the interface of Si0.15625Ge0.8125Sn0.03125 with Ge on Si(001) was studied in ML-HSE06 + spin-orbit coupling (remark: this method failed a lab check), where its barrier height for holes going from Si0.15625Ge0.8125Sn0.03125 to Ge equals -0.10 eV.
Within ML-HSE06 + spin-orbit coupling, the interface of Si1−xGex (x = 0.90625) with Si1−xGex (x = 0.03125) on Ge(110) (remark: this method failed a lab check) is found to have a barrier height for holes going from Si0.09375Ge0.90625 to Si0.96875Ge0.03125 of 0.48 eV.
the interface of In0.3125Ga0.6875As0.3125Sb0.6875 with InxGa1−xAs (x = 0.9375) on InP(001) was studied in ML-HSE06 + spin-orbit coupling (remark: this method failed a lab check), where its barrier height for holes going from In0.3125Ga0.6875As0.3125Sb0.6875 to In0.9375Ga0.0625As equals 0.58 eV.
the interface of InAs1−xPx (x = 0.3125) with InAs1−xPx (x = 0.6875) on GaSb(110) was studied in ML-HSE06 + spin-orbit coupling (remark: this method failed a lab check), where its barrier height for holes going from InAs0.6875P0.3125 to InAs0.3125P0.6875 equals 0.10 eV.
AlAs0.75Sb0.25/Al0.5Ga0.5As0.4375Sb0.5625 on InP(001) was studied in ML-HSE06 + spin-orbit coupling (remark: this method failed a lab check), where its barrier height for holes going from AlAs0.75Sb0.25 to Al0.5Ga0.5As0.4375Sb0.5625 equals -0.44 eV.
Al0.4375Ga0.5625As0.625P0.375/Al0.1875Ga0.8125As on GaAs(001) was studied in ML-HSE06 + spin-orbit coupling (remark: this method failed a lab check), where its barrier height for holes going from Al0.4375Ga0.5625As0.625P0.375 to Al0.1875Ga0.8125As equals -0.26 eV.
the interface of In0.6875Al0.3125As0.25P0.75 with HgxZn1−xSe (x = 0.5) on MgSe(001) was studied in ML-HSE06 + spin-orbit coupling (remark: this method failed a lab check), where its barrier height for holes going from In0.6875Al0.3125As0.25P0.75 to Hg0.5Zn0.5Se equals 0.08 eV.
Within ML-HSE06 + spin-orbit coupling, the interface of AlxGa1−xN (x = 0.4375) with MgxZn1−xO (x = 0.0625) on Al0.6875Ga0.3125N(0001) (remark: this method failed a lab check) is found to have a barrier height for holes going from Al0.4375Ga0.5625N to Mg0.0625Zn0.9375O of -0.44 eV.
Within ML-HSE06 + spin-orbit coupling, the interface of InxGa1−xAs (x = 0.9375) with InxAl1−xAs (x = 0.625) on In0.375Al0.625As(001) (remark: this method failed a lab check) is found to have a barrier height for holes going from In0.9375Ga0.0625As to In0.625Al0.375As of 0.29 eV.
the interface of GaAs1−xSbx (x = 0.5) with MgS1−xSex (x = 0.75) on InP(110) was studied in ML-HSE06 + spin-orbit coupling (remark: this method failed a lab check), where its barrier height for holes going from GaAs0.5Sb0.5 to MgS0.25Se0.75 equals 2.38 eV.
Within ML-HSE06 + spin-orbit coupling, the interface of InxGa1−xAs (x = 0.9375) with Hg0.375Zn0.125Cd0.5S0.5Se0.5 on InP(001) (remark: this method failed a lab check) is found to have a barrier height for holes going from In0.9375Ga0.0625As to Hg0.375Zn0.125Cd0.5S0.5Se0.5 of 0.82 eV.
the interface of ZnxMg1−xSe (x = 0.9375) with In0.375Al0.625As0.5P0.5 on GaAs(001) was studied in ML-HSE06 + spin-orbit coupling (remark: this method failed a lab check), where its barrier height for holes going from Zn0.9375Mg0.0625Se to In0.375Al0.625As0.5P0.5 equals -0.51 eV.
the interface of Zn0.875Mg0.125S0.0625Te0.9375 with InxGa1−xAs (x = 0.0625) on GaSb(001) was studied in ML-HSE06 + spin-orbit coupling (remark: this method failed a lab check), where its barrier height for holes going from Zn0.875Mg0.125S0.0625Te0.9375 to In0.0625Ga0.9375As equals -0.50 eV.
In0.625Ga0.375As0.125P0.875/Al0.4375Ga0.5625As0.5625Sb0.4375 on GaAs(001) was studied in ML-HSE06 + spin-orbit coupling (remark: this method failed a lab check), where its barrier height for holes going from In0.625Ga0.375As0.125P0.875 to Al0.4375Ga0.5625As0.5625Sb0.4375 equals -0.72 eV.
Within ML-HSE06 + spin-orbit coupling, the interface of AlxGa1−xAs (x = 0.0625) with Al0.5625Ga0.4375As0.6875Sb0.3125 on Al0.4375Ga0.5625As0.625Sb0.375(110) (remark: this method failed a lab check) is found to have a barrier height for holes going from Al0.0625Ga0.9375As to Al0.5625Ga0.4375As0.6875Sb0.3125 of 0.02 eV.
the interface of InAs1−xSbx (x = 0.0625) with AlxGa1−xSb (x = 0.125) on GaSb(001) was studied in ML-HSE06 + spin-orbit coupling (remark: this method failed a lab check), where its barrier height for holes going from InAs0.9375Sb0.0625 to Al0.125Ga0.875Sb equals -0.45 eV.
Within ML-HSE06 + spin-orbit coupling, the interface of InAs with In0.9375Ga0.0625As0.75P0.25 on InP(001) (remark: this method failed a lab check) is found to have a barrier height for holes going from InAs to In0.9375Ga0.0625As0.75P0.25 of 0.15 eV.
Within ML-HSE06 + spin-orbit coupling, In0.6875Al0.3125P/AlAs0.6875P0.3125 on GaAs(001) (remark: this method failed a lab check) is found to have a barrier height for holes going from In0.6875Al0.3125P to AlAs0.6875P0.3125 of 0.09 eV.
Within ML-HSE06 + spin-orbit coupling, AlAs/Al0.625Ga0.375As on GaAs0.5625Sb0.4375(001) (remark: this method failed a lab check) is found to have a barrier height for holes going from AlAs to Al0.625Ga0.375As of -0.23 eV.
Within ML-HSE06 + spin-orbit coupling, the interface of InAs1−xPx (x = 0.375) with Zn0.5625Mg0.4375S0.1875Se0.8125 on Zn0.75Cd0.25Se(001) (remark: this method failed a lab check) is found to have a barrier height for holes going from InAs0.625P0.375 to Zn0.5625Mg0.4375S0.1875Se0.8125 of 1.39 eV.
Within ML-HSE06 + spin-orbit coupling, the interface of AlxGa1−xAs (x = 0.25) with AlP on GaAs(001) (remark: this method failed a lab check) is found to have a barrier height for holes going from Al0.25Ga0.75As to AlP of 0.79 eV.
Within ML-HSE06 + spin-orbit coupling, the interface of In0.5625Ga0.4375P0.375Sb0.625 with AlSb on GaSb(001) (remark: this method failed a lab check) is found to have a barrier height for holes going from In0.5625Ga0.4375P0.375Sb0.625 to AlSb of 0.19 eV.
Within ML-HSE06 + spin-orbit coupling, the interface of AlAs1−xSbx (x = 0.0625) with GaAs1−xPx (x = 0.1875) on In0.4375Ga0.5625As(110) (remark: this method failed a lab check) is found to have a barrier height for holes going from AlAs0.9375Sb0.0625 to GaAs0.8125P0.1875 of -0.42 eV.
Within ML-HSE06 + spin-orbit coupling, In0.375Al0.625As0.5625Sb0.4375/In0.6875Al0.3125As0.9375Sb0.0625 on GaSb(001) (remark: this method failed a lab check) is found to have a barrier height for holes going from In0.375Al0.625As0.5625Sb0.4375 to In0.6875Al0.3125As0.9375Sb0.0625 of 0.10 eV.
the interface of ZnTe with AlAs on GaAs(001) was studied in ML-HSE06 + spin-orbit coupling (remark: this method failed a lab check), where its barrier height for holes going from ZnTe to AlAs equals 0.88 eV.
the interface of Cd0.75Mg0.25S0.9375Te0.0625 with In0.5625Al0.25Ga0.1875As on InP(001) was studied in ML-HSE06 + spin-orbit coupling (remark: this method failed a lab check), where its barrier height for holes going from Cd0.75Mg0.25S0.9375Te0.0625 to In0.5625Al0.25Ga0.1875As equals -1.13 eV.
the interface of ZnxCd1−xS (x = 0.125) with AlAs1−xSbx (x = 0.5625) on InP(110) was studied in ML-HSE06 + spin-orbit coupling (remark: this method failed a lab check), where its barrier height for holes going from Zn0.125Cd0.875S to AlAs0.4375Sb0.5625 equals -1.62 eV.
Within ML-HSE06 + spin-orbit coupling, the interface of AlSb with AlAs1−xSbx (x = 0.6875) on GaAs0.0625Sb0.9375(001) (remark: this method failed a lab check) is found to have a barrier height for holes going from AlSb to AlAs0.3125Sb0.6875 of 0.16 eV.
the interface of ZnxMg1−xTe (x = 0.375) with HgxCd1−xSe (x = 0.375) on MgSe0.5625Te0.4375(001) was studied in ML-HSE06 + spin-orbit coupling (remark: this method failed a lab check), where its barrier height for holes going from Zn0.375Mg0.625Te to Hg0.375Cd0.625Se equals 0.13 eV.
Within ML-HSE06 + spin-orbit coupling, the interface of CdxMg1−xS (x = 0.9375) with InAs1−xPx (x = 0.125) on Cd0.125Mg0.875Se(110) (remark: this method failed a lab check) is found to have a barrier height for holes going from Cd0.9375Mg0.0625S to InAs0.875P0.125 of -1.45 eV.
the interface of MgS1−xTex (x = 0.4375) with InP on InP(001) was studied in ML-HSE06 + spin-orbit coupling (remark: this method failed a lab check), where its barrier height for holes going from MgS0.5625Te0.4375 to InP equals -0.37 eV.
Within ML-HSE06 + spin-orbit coupling, the interface of ZnO with AlxGa1−xN (x = 0.75) on Al0.1875Ga0.8125N(0001) (remark: this method failed a lab check) is found to have a barrier height for holes going from ZnO to Al0.75Ga0.25N of 0.59 eV.